Estimated by a model fitted to DFT

At the surrogate HSE level, the (Mn_{i} + N_{i}) complex in HfO2 (Pca21) (remark: shallow levels aren't counted) shows an ε(-/2-) − Ev of 4.73 eV.
According to ML-estimated HSE, the (P_{Al} + H_{i}) complex in AlN has a pairing energy (isolated defects minus complex) for P_{Al}^0 + H_{i}^- → (P_{Al}-H_{i})^- of 0.98 eV.
According to ML-predicted HSE, the (N_{Si} + F_{i}) complex in β-SiC has a pairing energy (isolated defects minus complex) for neutral defects of 3.35 eV.
According to ML-HSE, the (La_{Mo} + Re_{Mo}) complex in molybdenite (MoS2) (P63/mmc) has a pairing energy (isolated defects minus complex) for p-type limit, EF = Ev of 0.3 eV.
At the estimated r²SCAN level, interstitial arsenic (As_{i}) diffusion in ZnSe (q=-1) shows a migration barrier of 0.69 eV.
At the ML-predicted r²SCAN level, Y migration by the interstitial mechanism in GeO2 (P42/mnm) (rutile, charge +3) shows a migration barrier of 1.2 eV.
At the ML-predicted r²SCAN level, interstitial indium (In_{i}) diffusion in cuprite Cu2O (q=+3) shows a migration barrier of 0.74 eV.
According to ML-estimated HSE, the (Be_{Zr} + Hf_{Zr}) complex in m-ZrO2 (remark: shallow levels aren't counted) has an ε(0/2-) − Ev of 1.41 eV.